ML estimates:

Al$_{0.125}$Ga$_{0.875}$As/GaAs$_{0.8125}$Sb$_{0.1875}$ heterostructure on Ge(110) / ML-HSE06 + SOC (remark: this method failed a lab check) / band offset CBM(GaAs$_{0.8125}$Sb$_{0.1875}$) − CBM(Al$_{0.125}$Ga$_{0.875}$As) -0.05 eV
In$_{0.625}$Ga$_{0.375}$As$_{0.1875}$P$_{0.8125}$/In$_{0.4375}$Ga$_{0.5625}$As$_{0.8125}$Sb$_{0.1875}$ heterostructure on In$_{0.375}$Al$_{0.625}$As(001) / ML-HSE06 + SOC (remark: this method failed a lab check) / band offset CBM(In$_{0.4375}$Ga$_{0.5625}$As$_{0.8125}$Sb$_{0.1875}$) − CBM(In$_{0.625}$Ga$_{0.375}$As$_{0.1875}$P$_{0.8125}$) -0.26 eV